Estimates, from a fitted model

ML-estimated electrical resistivity [μΩ cm]
KRu2O6 279
CePt2B2N 84
Pr-Ni-Mg compound PrNiMg 68
lanthanum molybdenum selenide (LaMo6Se8) 448
Er-Rh-Pb compound ErRh2Pb 23.2
Zr4Ge6Ru7 145
Dy-V-Ga compound DyV4Ga8 [I4/mmm, tetragonal] 69
ZrSn 77
Ho-Ce compound Ho0.95Ce0.05 107
vanadium gallium carbide (V2GaC) 33.6
Al-Pt compound Al2Pt3 46.9
O0.4Ni1.6 30.5
Co-Al compound Co0.95Al0.05 11.6
NdMo6S8 334
Eu-Al compound EuAl 123
Ni-In-W compound Ni16In7W6 107
Ce-Ca compound Ce0.9Ca0.1 123
MoCuP2 68
Pr(Sb3Mn)4 201
Pr-Ni-Hg compound Pr7Ni2Hg5 118
BaSi2C2 53
HoMn2Ni2Ag 43.9
indium antimonide (In0.7Sb0.3) 45.8
iron cadmium nickel nitride (Fe2.85Cd0.15NiN) 125
Ni7Dy2B3 [P6/mmm] 34.0
gadolinium cobalt germanide (GdCoGe5) 67
Co0.8Ni0.2Te1.77 [P-3m1] 76
TaPb 104
SiAl2 12.4
praseodymium samarium titanium germanide (Pr0.8Sm0.2TiGe) 197
CaNiAsF 417
VIrCO 116